Output of a DFT surrogate for materials that may not exist (not first-principles results).

With ML-r2SCAN, we obtain for Y<sub>2</sub>MgZn<sub>6</sub>Ir<sub>2</sub>Pt<sub>5</sub> (Immm) a plasma frequency of 3.9 eV.
Calculations on Ca<sub>6</sub>PdBi<sub>2</sub> (P-62m) with ML-r2SCAN yield a plasma frequency of 1.5 eV.
With ML-r2SCAN, we obtain for the (011) Sc<sub>3</sub>ZrN surface (Pm) a surface energy per unit area of 1.5 J m⁻².
Calculations on the (110) Tl<sub>2</sub>Te<sub>3</sub> surface (Cmc2<sub>1</sub>) with ML-r2SCAN yield an ionization potential of 4.6 eV.
With ML-HSE06, we obtain for Fe<sub>2</sub>InTiTaO<sub>8</sub> (C2) an estimated band-gap energy of 2.2 eV.
Calculations on amorphous Hf<sub>24.3</sub>Lu<sub>6</sub>Al<sub>4.9</sub>O<sub>64.9</sub> with ML-r²SCAN+rVV10 (remark: a learned potential made the glass) yield a formation energy of -3.7 eV/atom.
Calculations on the germanium–nickel anti-site defect pair in Co<sub>6</sub>Ni<sub>5</sub>Ge<sub>10</sub> (Ibam) (charge: 0) with ML-r2SCAN yield a site-exchange energy for two neighboring atoms of 1.6 eV.
Calculations on hexagonal NiSb(10-11) deposited on tetragonal ZnGeAs<sub>2</sub>(110) with ML-r²SCAN+rVV10 with HSE06 band edges (remark: this method failed a lab check) yield a Schottky barrier height for electrons of 0.7 eV.